Estimated by a model fitted to DFT

crystal  functional  remark  result
hexagonal Mg(10-11) on tetragonal ScPO4(100)  ML-estimated r2SCAN+rVV10  this method failed a lab check: work of separation  interface separation energy 0.86 J m⁻²
Na(110)–V-ended SrVO3(001) interface  ML-estimated r2SCAN+rVV10  this method has passed no lab check, and failed one on pairs that react  work of interfacial separation per unit area 1.5 J m⁻²
Fm-3m La(111) on Pnma YScO3(100)  ML-estimated r2SCAN+rVV10  this method failed a lab check: work of separation  interface separation energy 1.71 J m⁻²
α-V3S(100) on B1 ErAs(100)  ML-estimated r2SCAN+rVV10  -  interface separation energy 2.28 J m⁻²